Output of a DFT surrogate (not simulated directly)

Compound; Space group; System; Theory; Remark; Result
Ga0.5625In0.4375P/Ge0.125Si0.875, strained to Si0.375Ge0.625 (001); -; -; ML-HSE06 with spin–orbit coupling; this method failed a lab check; hole barrier from the first layer into the second -0.27 eV
SnSr2Se2S2; P2_1/c; -; ML-HSE06; -; electronic permittivity 5.23
NbLuO4; C2/c; Al_i, in the growth that favours it most; ML-r2SCAN with HSE06 band edges; further charges may be stable; formation energy with Fermi level in mid gap -0.28 eV
Cd2Zn2YPrK2S8; P-1; -; ML-r²SCAN; -; formation energy -1.47 eV/atom
La3KS5; C2/m; -; ML-r²SCAN; without LO-TO splitting; highest zone-center phonon frequency 308 cm-1
Pt3Zn; Pm-3m; -; ML-PBEsol with spin–orbit coupling; -; phonon-limited resistivity at 300 K 19.8 μΩ cm
cubic PbTe(100)/monoclinic TiS3(001) interface; -; -; ML-r2SCAN+rVV10; this method failed a lab check; work of separation 0.32 J/m²
PbSr6O8; Cmmm; at 300 K; ML-r²SCAN; -; isotopically pure lattice thermal conductivity 4.9 W/(m K)
W2AgZn9Tm3; C2/m; (40-1) surface plane; ML-r²SCAN; -; adsorption energy of H2O by r2SCAN -1.02 eV
Ga4Sb3Se4; P312; Se_Ga; ML-r2SCAN+rVV10 with HSE06 band edges; further charges may be stable; transition level above valence band (0/-1) 0.37 eV
ThInKBr6; P-31c; -; ML-r²SCAN; -; predicted band gap 3.36 eV
AlNd3Te6; Cmc2_1; -; ML-HSEsol; without LO-TO splitting; highest zone-center phonon frequency 311 cm-1
Ag(001) on LaPO4(001) (monazite structure); -; -; ML-r2SCAN+rVV10; this method failed a lab check; work of separation 0.60 J/m²
glassy SiO2-MgO-K2O-Al2O3 (molar ratio 40.7:35.8:17.3:6.2); -; -; ML-r2SCAN+rVV10; a learned potential made the glass; density 2.50 g/cm³
Al2O3; C2/m; Mg on Al's site; ML-HSE06; further charges may be stable; transition level above valence band (+1/0) 0.01 eV
CuAu(101) on Si3N4(0001) (α-silicon nitride structure); -; -; ML-r2SCAN+rVV10; this method failed a lab check; work of separation 1.46 J/m²